Machine-learning estimates, not calculations

When a single Lu atom replacing Y in the first coordination shell of the Zn-on-Y substitution in cubic Y2O3 in Ia-3 is calculated with ML-predicted HSE06, the binding energy (positive if they attract) (Lu_Y(0) + Zn_Y(-1) → Lu_Y–Zn_Y(-1)) is 0.14 eV. We ran ML-estimated HSE06 on an Y_Ge substitution beside substitutional Se on the Ge sublattice in zinc-blende SiGe in F-43m (an ordered alloy) and found that its defect-pair binding energy for Se_Ge(+1) + Y_Ge(-1) → Se_Ge–Y_Ge(0) is 0.65 eV.